Estimated by a model fitted to DFT

TaSe₃(101̄)/PbS(110) / surrogate r2SCAN+rVV10 (remark: this method failed a lab check: work of separation) / W_sep: 0.32 J m⁻²
fcc Co(111)/hexagonal Si₃N₄(101̄0) / surrogate r2SCAN+rVV10 (remark: this method failed a lab check: work of separation) / W_sep: 2.43 J m⁻²